Surrogate-model predictions

Crystal & Space group & Case & Theory & Remark & Result \\
\hline
bixbyite In2O3 & Ia-3 & C on the In site paired with Cu in place of one In atom & ML-estimated HSE06 & shallow levels aren't counted & transition level above valence band (+1/0) 1.14 eV \\
rutile TiO2 & - & W(i) [+2] & ML-r2SCAN & - & energy barrier for diffusion (excluding formation) 1.9 eV \\
diamond-cubic Ge & Fd-3m & F_i defect directly beside the Li interstitial & ML-estimated HSE06 & - & binding energy associated with F_i(-1) + Li_i(+1) → F_i–Li_i(0) 0.55 eV \\
ZrO2 & P21/c & migration of interstitial Se, monoclinic, charge +4 & ML-predicted r2SCAN & - & hopping barrier for long-range diffusion 2.65 eV \\